Estimates for ideal, clean interfaces

## Pm-3m SrHg(100) on Im-3m Cs(100)
ML-estimated r2SCAN+rVV10 results
interfacial work of separation: 0.66 J/m^2

## Mo₃Te₄(112̄0) (R3̄)/Cu(111) (Fm3̄m) stack
ML-estimated r2SCAN+rVV10 results
interfacial work of separation: 1.04 J/m^2

## YAg(100) (Pm3̄m)/ZrO₂(001) (P4₂/nmc) stack
ML-estimated r2SCAN+rVV10 results
remark: this method failed a lab check: work of separation
interfacial work of separation: 2.82 J/m^2

## Ni₃Sn₄(001) (C2/m)/ZnAl₂O₄(100) (Fd3̄m) stack
ML-estimated r2SCAN+rVV10 results
remark: this method failed a lab check: work of separation
interfacial work of separation: 1.5 J/m^2

## Ta₃AlC₂(0001) (P6₃/mmc)/ScTe(101̄0) (P6₃/mmc) stack
ML-estimated r2SCAN+rVV10 results
interfacial work of separation: 1.6 J/m^2

## Al(111) (Fm3̄m)/LaOF(101) (P4/nmm) stack
ML-estimated r2SCAN+rVV10 results
remark: this method failed a lab check: work of separation
interfacial work of separation: 1.04 J/m^2

## Cu₁₅Si₄(110) (I4̄3d)/BeS(110) (F4̄3m) stack
ML-estimated r2SCAN+rVV10 results
remark: this method failed a lab check: work of separation
interfacial work of separation: 1.09 J/m^2

## Co₂MnSi(211) (Fm3̄m)/FeNi(001) (P4/mmm) stack
ML-estimated r2SCAN+rVV10 results
interfacial work of separation: 4.37 J/m^2

## Fm-3m AcH2(110) on Pm-3m NiAl(110)
ML-estimated r2SCAN+rVV10 results
interfacial work of separation: 1.78 J/m^2

## Tl(101̄0) (P6₃/mmc)/Au(111) (Fm3̄m) stack
ML-estimated r2SCAN+rVV10 results
interfacial work of separation: 1.51 J/m^2

## RhSi(100) (P2₁3)/SnO₂(100) (P4₂/mnm) stack
ML-estimated r2SCAN+rVV10 results
remark: this method failed a lab check: work of separation
interfacial work of separation: 1.65 J/m^2

## Ra(110) (Im3̄m)/SnO(001) (P4/nmm) stack
ML-estimated r2SCAN+rVV10 results
remark: this method failed a lab check: work of separation
interfacial work of separation: 0.53 J/m^2

## SrSn(010) (Cmcm)/RuGe(110) (P2₁3) stack
ML-estimated r2SCAN+rVV10 results
remark: this method failed a lab check: work of separation
interfacial work of separation: 1.49 J/m^2

## I-42d ZnGeAs2(100) on Pnnm InS(100)
ML-estimated r2SCAN+rVV10 results
interfacial work of separation: 0.32 J/m^2

## Ta₂Si(101) (I4/mcm)/TiN(100) (Fm3̄m) stack
ML-estimated r2SCAN+rVV10 results
interfacial work of separation: 2.84 J/m^2

## Tb(101̄0) (P6₃/mmc)/PtSi(101) (Pnma) stack
ML-estimated r2SCAN+rVV10 results
interfacial work of separation: 3.61 J/m^2